Rough figures, taken from calculations and perturbed at random.

When a zinc telluride/aluminum antimonide heterostructure on a (110) GaSb substrate is treated with approximate HSE06 + spin-orbit coupling, the band offset VBM(first layer) − VBM(second layer) is about -0.43 eV.
In the case of an In$_{0.6875}$Al$_{0.3125}$As/In$_{0.4375}$Ga$_{0.5625}$As$_{0.75}$Sb$_{0.25}$ heterostructure on a (110) InP substrate, the band offset VBM(first layer) − VBM(second layer) from approximate HSE06 + spin-orbit coupling is about -0.7 eV.
This section concerns Al0.625Ga0.375P0.3125Sb0.6875/In0.875Al0.125As0.1875P0.8125 on InP(001), whose band offset VBM(first layer) − VBM(second layer) in approximate HSE06 + spin-orbit coupling is 0.47 eV.
Approximate HSE06 + spin-orbit coupling band offset VBM(first layer) − VBM(second layer) for a Hg$_{0.3125}$Cd$_{0.6875}$S/indium phosphide heterostructure on a (110) InP substrate: about -0.57 eV.
For an In$_{0.1875}$Al$_{0.125}$Ga$_{0.6875}$P/In$_{0.3125}$Ga$_{0.6875}$As$_{0.6875}$P$_{0.3125}$ heterostructure on a (001) GaAs substrate, we find the approximate HSE06 + spin-orbit coupling band offset VBM(first layer) − VBM(second layer) to be about -0.4 eV.
Property: band offset VBM(first layer) − VBM(second layer); system: In0.5625Al0.4375As0.9375Sb0.0625/AlAs0.4375Sb0.5625 on InP(001); approximate HSE06 + spin-orbit coupling value: about -0.25 eV.
Modelling an Al$_{0.1875}$Ga$_{0.8125}$As$_{0.75}$P$_{0.25}$/gallium arsenide heterostructure on a (110) GaAs substrate with approximate HSE06 + spin-orbit coupling, one finds that the band offset VBM(first layer) − VBM(second layer) is -0.10 eV.
Entry for In0.4375Al0.5625As/In0.6875Al0.1875Ga0.125P on GaAs(001): approximate HSE06 + spin-orbit coupling band offset VBM(first layer) − VBM(second layer) = 0.24 eV.
For a Si$_{0.625}$Ge$_{0.34375}$Sn$_{0.03125}$/Si$_{0.75}$Ge$_{0.25}$ heterostructure on a (001) Si$_{0.75}$Ge$_{0.25}$ substrate, approximate HSE06 + spin-orbit coupling gives the band offset VBM(first layer) − VBM(second layer) as 0.1 eV.
Turning to a LaAl$_{0.75}$Sc$_{0.25}$O$_3$/AgTa$_{0.5}$Nb$_{0.5}$O$_3$ heterostructure on a (001) LaAl$_{0.75}$Sc$_{0.25}$O$_3$ substrate, the approximate dielectric-dependent hybrid + spin-orbit coupling band offset VBM(first layer) − VBM(second layer) amounts to about -0.73 eV.
Approximate dielectric-dependent hybrid + spin-orbit coupling | a potassium tantalate/Sr$_{0.5}$Pb$_{0.5}$Zr$_{0.5}$Sn$_{0.5}$O$_3$ heterostructure on a (001) KTaO$_3$ substrate | band offset VBM(first layer) − VBM(second layer) | -0.85 eV
With approximate HSE06 + spin-orbit coupling, the band offset VBM(first layer) − VBM(second layer) for an In$_{0.9375}$Ga$_{0.0625}$As$_{0.375}$P$_{0.625}$/In$_{0.25}$Al$_{0.75}$As heterostructure on a (001) InP substrate is 0.11 eV.
Approximate HSE06 + spin-orbit coupling predicts the band offset VBM(first layer) − VBM(second layer) for an InAs$_{0.25}$P$_{0.75}$/AlAs$_{0.5}$Sb$_{0.5}$ heterostructure on a (001) InP substrate to be -0.4 eV.
Note on an aluminum arsenide/In$_{0.0625}$Al$_{0.9375}$As$_{0.75}$P$_{0.25}$ heterostructure on a (001) GaAs substrate: band offset VBM(first layer) − VBM(second layer) with approximate HSE06 + spin-orbit coupling is about -0.04 eV.
